Formula & Symmetry & Method & Highest polar longitudinal frequency [cm-1] \\
\hline
Sr5Se4Te & I4/mmm & ML-r2SCAN+rVV10 and r2SCAN & 205 \\
Rb6FeMoBr10 & #139 & ML-r2SCAN+U and HSE06 & 230 \\
SrAc4Zr3SiCS13 & #21 & ML-r2SCAN and HSE06 & 695 \\
CaIn2Te4 & P4/nbm & ML-r2SCAN and r2SCAN+rVV10 & 197 \\
SiZr3Se8 & #215 & ML-r2SCAN and r2SCAN+rVV10 & 418 \\
Y2ZrRuO6 & #12 & ML-r2SCAN and HSE06 & 718 \\
Sr3Al2P4 & C2/c & ML-r2SCAN & 438 \\
Rb2NaInP2 & #72 & ML-r2SCAN and r2SCAN+rVV10 & 284 \\
SrP3 & #14 & ML-r2SCAN+rVV10 and r2SCAN & 454 \\
SnGeS4 & #50 & ML-r2SCAN and r2SCAN+rVV10 & 417 \\
Mg2In2S5 & #164 & ML-r2SCAN and r2SCAN+rVV10 & 421 \\
Mg2BiMo7H6F40 & #15 & ML-r2SCAN+U and HSE06 & 2678 \\
Ba2AlGaAu6S8 & #12 & ML-r2SCAN & 450 \\
LiSrGdSe3 & #12 & ML-r2SCAN and r2SCAN+rVV10 & 355 \\
CaHfN2 & #62 & ML-r2SCAN & 736 \\
Ag2In2SeTe3 & #5 & ML-r2SCAN and r2SCAN+rVV10 & 201 \\
CuGaP2Se6 & #163 & ML-r2SCAN and r2SCAN+rVV10 & 451 \\
Sc(CO3)F & P21/m & ML-r2SCAN & 1723 \\
Ba3(BH4)3(BO3) & #36 & ML-r2SCAN and r2SCAN+rVV10 & 2651 \\
CoRuO4 & #88 & ML-PBEsol+U & 761 \\
TeRu2WO10 & C2/c & ML-r2SCAN and HSE06 & 934 \\
HAs3O8 & C2/m & ML-r2SCAN & 2854 \\
Na4Sr4Ca7CrO16 & #42 & ML-r2SCAN and r2SCAN+rVV10 & 628 \\
GeS2 & #205 & ML-r2SCAN+rVV10 and r2SCAN & 371 \\
AgGaAs2Se6 & #163 & ML-r2SCAN+rVV10 and r2SCAN & 287 \\
Sr2TiGe2O8 & #100 & ML-r2SCAN & 939 \\
Sr3Ga2Te8S3 & #15 & ML-r2SCAN+rVV10 and r2SCAN & 354 \\
CdZnO2 & #31 & ML-r2SCAN & 546 \\
LiP4N7 & #15 & ML-r2SCAN & 1402 \\
Al6FePt2I24 & #146 & ML-r2SCAN+U+rVV10 and HSE06 & 386 \\
YAsO3 & #161 & ML-r2SCAN & 771 \\
C5H9NO6S & #2 & ML-r2SCAN & 3533 \\